Neural-network predictions (not first-principles results).

| formula | space group | case | method | remark | result |
|---|---|---|---|---|---|
| Na6Y2Mg3Sn3P10 | Ibam | - | ML-r2SCAN+rVV10 | - | average LTC at 300 K excluding isotope scattering, from r2SCAN Boltzmann transport calculations 1.2 W/mK |
| L12 Al3Tm | - | - | ML-DFT-r2SCAN | - | shear modulus 74 GPa |
| crystalline NbTiN2 on an amorphous Al2O3 substrate, with 7 interfacial O atoms per nm² | - | - | ML-DFT-r2SCAN | a learned potential made the glass | work of adhesion W_ad for rigid separation 3.9 J/m2 |
| Au8Sc6MgBaAs8 | P3, No. 143 | - | ML-DFT-r2SCAN | - | estimated band-gap energy 0.0 eV |
| Na(110) on TaB(111) (CrB structure) | - | - | ML-r2SCAN+rVV10 | this method failed a lab check | work of separation 1.4 J/m2 |
| amorphous La59Si41 oxide | - | - | an ML model of a learned potential | - | density 4.9 g/cm^3 |
| Pt3IrNi3In3La3 | Cmcm, No. 63 | - | ML-PBEsol with spin–orbit coupling | - | intrinsic resistivity at 300 K 64 uOhm cm |
| Ca5La5Zr8Cu2Ir2 | C2/m | - | ML-DFT-r2SCAN | - | estimated band-gap energy 0.0 eV |
| ZnCdSe2 | I-42d, No. 122 | - | ML-DFT-r2SCAN | - | electronic dielectric constant 6.5 |
| Lu4In6O15 | P21212 | - | ML-DFT-r2SCAN | - | electron band mass 0.3 mₑ |
| TiTaHfN3 | P4, No. 75 | - | ML-DFT-r2SCAN | - | intrinsic resistivity at 300 K 28 uOhm cm |
| largely disordered LuZn on an amorphous ZrO2 substrate, with 2 interfacial O atoms per nm² | - | - | ML-DFT-r2SCAN | a learned potential made the glass | work of adhesion W_ad for rigid separation 4.7 J/m2 |
| ZnTa2O6 | I4/mcm | - | ML-DFT-r2SCAN | - | static dielectric constant ε_0 84 |
| amorphous Ta59Pb24Ga17 oxide | - | - | ML-DFT-r2SCAN | a learned potential made the glass | static relative permittivity 18 |
| amorphous Ti58Ir22Ge16Si4 oxide | - | - | ML-r2SCAN+rVV10 | a learned potential made the glass | density 4.9 g/cm^3 |
| Ir2SnS2O14Te2 | P-1, No. 2 | - | ML-r2SCAN+U | - | electron band mass 1.8 mₑ |
| TaPbF7 | Cmme, No. 67 | - | ML-DFT-r2SCAN | - | static dielectric constant ε_0 22 |
| VZnCuO4 | C222_1, No. 20 | - | ML-r2SCAN+U | - | effective mass of holes 6 mₑ |
| GaMnF5 | C2/c, No. 15 | absolute temperature 300 K | ML-r2SCAN+U | - | κ_L (isotopically pure) 2.2 W/mK |
| Y2Ir2Sn | P42/mnm | - | ML-DFT-r2SCAN | - | intrinsic resistivity at 300 K 86 uOhm cm |
| CuTi4N2 | P-31m, No. 162 | neutral Cu vacancy, Cu-rich growth conditions | ML-DFT-r2SCAN | - | formation enthalpy 1.2 eV |
| NdSb(100)/Cu2CdSiTe4(001) junction | - | - | ML-r2SCAN+rVV10 | this method failed a lab check | work of separation 0.8 J/m2 |
| PdGeS3 | C2/m, No. 12 | - | ML-DFT-r2SCAN | - | B_0 22 GPa |
| interface of InxAl1−xN (x = 0.1875) with In0.1875Al0.375Ga0.4375N grown on GaN(10−10) | - | - | ML-HSE06 with spin–orbit coupling | this method failed a lab check | barrier height for electrons going from In0.1875Al0.8125N to In0.1875Al0.375Ga0.4375N -0.4 eV |